Within ML-r2SCAN meta-GGA, a (10$\bar{2}$)-oriented Co$_5$Ge$_3$ surface in C2/c, monoclinic is found to have a work function Φ of 4.65 eV. Fr$_3$(B$_{12}$H$_{12}$)I in R$\bar{3}$m, rhombohedral was studied in ML-r2SCAN meta-GGA, where its formation energy per atom equals -0.49 eV per atom. Within ML-r2SCAN+rVV10, ZrBr2 in R3m is found to have an isotope-pure κ$_{ph}$ at T = 300 K, averaged over directions (BTE, r2SCAN) of 16.1 W/m-K. Within ML-r2SCAN meta-GGA, BaSrPdO in P-3m1 is found to have a bulk modulus B$_0$ of 50.2 GPa. An isolated Si solute atom in V (vanadium metal) in P6/mmm, hexagonal was studied in ML-r2SCAN meta-GGA, where its dissolution energy from the elemental solute equals -1.62 eV. amorphous Ti68Fe16Ta13Cu3 was studied in ML-r2SCAN meta-GGA (remark: a learned potential made the glass), where its density ρ equals 6.85 g cm⁻³. InCuAlO$_4$ in Imma, orthorhombic was studied in ML-r2SCAN meta-GGA, where its average electron effective mass equals 4.6 mₑ. Ta$_2$Pd$_3$Ru$_8$Pt$_3$ in R$\bar{3}$m, rhombohedral was studied in ML-r2SCAN meta-GGA, where its bulk modulus B$_0$ equals 276 GPa.